ML estimates for real and hypothetical materials:

crystal	symmetry	functional	me* [m_0]
Ba3Sr4O7	Immm	ML-DFT (r2SCAN)	0.6
triclinic Te4H12O14P2Zn	P-1	ML-r²SCAN+rVV10	2.4
tetragonal RbNaZrCu2SeS3	P4/nmm	ML-DFT (r2SCAN)	0.7
Li3Al2CrS6	C2/m	ML-r²SCAN+U	3